Machine-learning estimates for materials that may not exist

With ML-r2SCAN+rVV10, we obtain for glassy Nb-Ti-Zr-O (cation ratio Nb:Ti:Zr = 60:37:3) (remark: a learned potential made the glass) a tensile modulus of 86 GPa.

Calculations on the CaSnO₃–Ba₀.₅Ca₀.₅Zr₀.₂₅Hf₀.₇₅O₃ heterointerface, coherently strained to (001)-oriented KNbO₃ with an ML model of a dielectric-dependent hybrid+SOC (remark: this method failed a lab check) yield a conduction band lineup (Ba₀.₅Ca₀.₅Zr₀.₂₅Hf₀.₇₅O₃ measured from CaSnO₃) of 1.4 eV.

With ML-r²SCAN, we obtain for triclinic C₁₈H₃₀N₄S₂ (P-1) a predicted band gap Eg of 3.3 eV.

With an ML model of a dielectric-dependent hybrid+SOC, we obtain for the β-(Al₀.₆₂₅Ga₀.₃₇₅)₂O₃–β-Al₁.₅In₀.₂₅Ga₀.₂₅O₃ heterointerface, coherently strained to (−201)-oriented β-Al₀.₂₅Ga₁.₇₅O₃ (remark: this method failed a lab check) a conduction band lineup (β-Al₁.₅In₀.₂₅Ga₀.₂₅O₃ measured from β-Al₁.₂₅Ga₀.₇₅O₃) of 0.0 eV.

With ML-r2SCAN+rVV10, we obtain for orthorhombic CsLiPaS₃ (Cmcm) (remark: without LO-TO splitting) an ω_max(Γ) of 396 cm-1.

Calculations on glassy Si-Ga-Mg-O (cation ratio Si:Ga:Mg = 52:39:9) with ML-r2SCAN+rVV10 (remark: a learned potential made the glass) yield a ΔE_form of -2.6 eV/atom.

With ML-r2SCAN+rVV10 with HSE06 band edges, we obtain for the hexagonal Re (10-10)/orthorhombic AlO₂H (100) interface, coincidence cell 2 (remark: this method failed a lab check) an n-type barrier height of 3.2 eV.

With ML-r2SCAN with HSE06 band edges, we obtain for Si on As's site in SbO(AsO4) (P212121) (remark: further charges may be stable) an acceptor ionization energy (−/0) of 1.5 eV.

Calculations on Gd on La's site in LaZnAsO (P4/nmm) (in the growth that favours it most) with ML-r2SCAN with HSE06 band edges (remark: further charges may be stable) yield a formation energy with the Fermi level at midgap of -0.1 eV.

Calculations on rhombohedral LiRhO₂ (R-3m) with ML-r²SCAN yield an electronic part of the relative permittivity (εel) of 6.5.

Calculations on tellurium interstitial migration in trigonal MgZnTe₂ (P3m1) (path: the easiest) with ML-r2SCAN on a learned potential's paths yield an Em of 0.2 eV.

Calculations on tetragonal ZnIn₂SiAs₄ (I-42m) (temperature: 300) with ML-r²SCAN yield an isotopically pure average lattice thermal conductivity at room temperature (r2SCAN, BTE) of 13 W m⁻¹ K⁻¹.

With ML-r²SCAN, we obtain for orthorhombic Sr₄Nb₂O₉ (Immm) a conduction-band effective mass of 1.1 m_e.

Calculations on a (30-31) slab of hexagonal LiTaSe₂ (P6₃/mmc) with ML-r²SCAN yield an E_vac − E_VBM of 4.0 eV.

With ML-r2SCAN+rVV10, we obtain for amorphous Si69B21Y10 oxide (remark: a learned potential made the glass) a tensile modulus of 57 GPa.

With ML-r²SCAN, we obtain for monoclinic CaAuP₄ (P2) a predicted band gap Eg of 0.2 eV.